Estimated by a model fitted to DFT

corundum (Al2O3), defect pair of a tantalum substitutional on aluminum and a calcium substitutional on aluminum / surrogate HSE06 (remark: shallow levels aren't counted) / (-2/-3) charge transition level below the CBM: 0.27 eV
m-HfO2, defect pair of iron in an interstitial position and a boron substitutional on hafnium / ML-estimated HSE06 (remark: shallow levels aren't counted) / (+2/+1) charge transition level below the CBM: 3.59 eV
4H-SiC [No. 186], defect pair of vanadium in an interstitial position and silicon on the carbon site / ML-estimated HSE06 (remark: shallow levels aren't counted) / (+2/+1) charge transition level below the CBM: 1.56 eV